Calculated results with some random noise added

Within approximate hybrid DFT (HSE06), the (Nb_{Hf}–N_{O}) defect complex in monoclinic hafnium oxide (P2_1/c) is found to have a (0/1−) thermodynamic transition level above the valence band edge of 3.9 eV.
Within approximate DFT (r2SCAN), In migration by the interstitial mechanism in SnO (P4/nmm) (tetragonal, charge +1) is found to have a 2D migration barrier in the (0 0 1) plane of 0.24 eV.
As migration by the interstitial mechanism in ZnO (P63mc) (wurtzite, charge +3) was studied in approximate hybrid DFT (HSE06) (remark: In r2SCAN a form with the displaced host atom further from the guest, or the host further rearranged, lies up to 0.4 eV below the lowest compact form), where its 2D migration barrier in the (0 0 1) plane equals 1.35 eV.
Within approximate hybrid DFT (HSE06), the point defect F_{O} in theta-alumina is found to have a (1+/1−) thermodynamic transition level below the conduction band edge of 0.23 eV.
Within approximate hybrid DFT (HSE06), Fe on Ga's site next to interstitial Be in wurtzite GaN (P63mc) is found to have an E_bind for Fe_{Ga} (q = -1) + Be_{i} (q = +2) -> (Fe_{Ga}-Be_{i}) (q = +1) (energy cost of separating the pair) of 1.8 eV.
B migration by the interstitial mechanism in ZrSiO4 (I41/amd) (zircon-type, charge +3) was studied in approximate DFT (r2SCAN), where its migration barrier Em in the [0 0 1] direction equals 0.64 eV.
Within approximate hybrid DFT (HSE06), the (V_{O}–Li_{Ga}) defect complex in beta-gallium oxide (C2/m) is found to have an E_bind for Li_{Ga} (q = -2) + V_{O} (q = +2) -> (Li_{Ga}-V_{O}) (q = 0) (energy cost of separating the pair) of 2.65 eV.
The (H_{i}–Ti_{Al}) defect complex in wurtzite aluminum nitride (P6_3mc) was studied in approximate hybrid DFT (HSE06), where its E_bind for Ti_{Al} (q = +1) + H_{i} (q = -1) -> (Ti_{Al}-H_{i}) (q = 0) (energy cost of separating the pair) equals 1.58 eV.